Surrogate-model predictions

Task: estimate the ML-predicted r²SCAN+rVV10 result for P4mm PbTiO3(100) on I4/mmm Rb2HgO2(001).
Answer: work of separation 1.73 J/m²

Task: estimate the ML-predicted r²SCAN+rVV10 result for iron rhodium (110)/potassium auride oxide (110) (remark: this method failed a lab check: work of separation).
Answer: work of separation 1.67 J/m²

Q: What does ML-predicted r²SCAN+rVV10 give for RbNdSe2(10-14)/germanium monosulfide (100)?
A: The work of separation is 0.43 J/m².

Q: What does ML-predicted r²SCAN+rVV10 give for iron disulfide (100)/Y3TaO7(010)?
A: The work of separation is 1.05 J/m².

Task: estimate the ML-predicted r²SCAN+rVV10 result for Nb3Al2C(110)/Cu6Sn5(100).
Answer: work of separation 2.9 J/m²

Q: What does ML-predicted r²SCAN+rVV10 give for ThNi2(10-10)/ScRh3(100)?
A: The work of separation is 5.11 J/m².

Q: What does ML-predicted r²SCAN+rVV10 give for Pm-3m TmMg(110) on R-3m Sr3P2O8(01-12) (remark: this method failed a lab check: work of separation)?
A: The work of separation is 1.29 J/m².

Q: What does ML-predicted r²SCAN+rVV10 give for niobium carbide (100)/V3S(100)?
A: The work of separation is 3.49 J/m².

Q: What does ML-predicted r²SCAN+rVV10 give for ScPt(110)/nickel disilicide (111)?
A: The work of separation is 2.85 J/m².

Task: estimate the ML-predicted r²SCAN+rVV10 result for P63/mmc Ru(0001) on Pm-3m SmRh(100).
Answer: work of separation 4.33 J/m²

Q: What does ML-predicted r²SCAN+rVV10 give for P42/mnm CrO2(101) on Pnma PdSi(101)?
A: The work of separation is 1.83 J/m².

Task: estimate the ML-predicted r²SCAN+rVV10 result for tantalum(110) on top of Ta-terminated ε-TaN-structured tantalum nitride (0001) (remark: this method has passed no lab check, and failed one on pairs that react).
Answer: work of separation 5.6 J/m²